All results below come from a machine-learned surrogate that estimates what the named method would give; none is a calculation or measurement. Some random noise has been added.

Q: What is the ML-estimated HSE06 binding energy (separated minus paired, all defects neutral) for one Cu atom in place of a host Zr atom and the Pd_i defect on neighbouring sites in ZrSiO4? A: 6.84 eV.
For Bi occupying one C site next to a vacancy on the C sublattice in 3C-SiC, the neutral-state binding energy at the ML-estimated HSE06 level of theory is 2.4 eV.
As for F on the N sublattice next to a single Sc interstitial in cubic BN, the binding energy (neutral pair relative to its separate neutral parts, positive if bound) with ML-estimated HSE06 comes out at 3.2 eV.
With exchange and correlation described by ML-estimated HSE06, the stepwise interstitial binding energy for a vacant site bordered by four Se in substitutional positions in silicon with one Ag atom in an interstitial position attached (remark: all defects neutral) is 1.8 eV.
Going by ML-estimated HSE06, the pair binding energy (energy of the isolated neutral defects minus that of the neutral pair) for a pair of adjacent defects in bulk 2H-WS2 comprising one Sb atom in place of a host S atom and one Hf atom in an interstitial position should be about 0.6 eV.
Within the ML-estimated r2SCAN approximation, the work of separation for the interface between Al(111) and B-ended AlB2(0001) (aluminium diboride structure) containing Cl at an areal density of 8.6 nm^-2 (remark: not checked against measurements) takes the value 0.51 J/m².
ML-estimated HSE06 pair dissociation energy (energy needed to split the neutral pair into isolated neutral defects) for Sb at a site normally held by S immediately neighbouring the B interstitial in WS2 (P63/mmc): about 1.8 eV.
